{"compound": "YTiZn2In", "space_group": "Pmm2", "system": "Zn interstitial migration, path: the easiest", "method": "ML-r²SCAN on a learned potential's paths", "migration barrier [eV]": 0.25}
{"compound": "Zr4C2PS", "space_group": "P-6m2", "system": "S interstitial migration, path: the easiest", "method": "ML-r²SCAN on a learned potential's paths", "migration barrier [eV]": 1.31}
{"compound": "HoHgCu", "space_group": "P-62m", "system": "migration of the Hg vacancy, path: the easiest", "method": "ML-r²SCAN on a learned potential's paths", "migration barrier [eV]": 0.83}
{"compound": "Ga", "space_group": "Fm-3m", "system": "Ga migration by the interstitial mechanism, path: the easiest", "method": "ML-r²SCAN on a learned potential's paths", "migration barrier [eV]": 0.01}